compound; symmetry; case; functional; remark; result
Cu(111)/Si-terminated W5Si3(110) interface; -; -; ML-r2SCAN+rVV10; this method failed a lab check; work of separation 3.0 J/m2
triclinic Ag14Ba2Se9; P1; -; ML-r2SCAN+rVV10; -; CBM effective mass 0.17 m_0
monoclinic LaS2N; C2/m; -; ML-r2SCAN and r2SCAN+rVV10; -; optical dielectric constant 5.5
melt-quenched amorphous In0.48Zn0.28Ga0.24O1.36; -; -; ML-r2SCAN+rVV10; a learned potential made the glass; E-modulus 105 GPa
hexagonal HfNbGaC; P63mc; (10-10) surface plane; ML-r²SCAN; -; surface energy σ 2.0 J/m2
monoclinic Ba3SrFe8Si8; C2/m; neutral vacant Fe site (Va_Fe), iron-rich environment; ML-r²SCAN; -; ΔE_f 1.0 eV
trigonal CeYZn8Ge2; P31m; -; ML-r²SCAN; -; ħω_p 2.5 eV
cubic SrAgAsS3; P213; Cl on the S site (Cl_S); ML-DD-RSH-CAM; further charges may be stable; acceptor ionization energy (0/-) 2.3 eV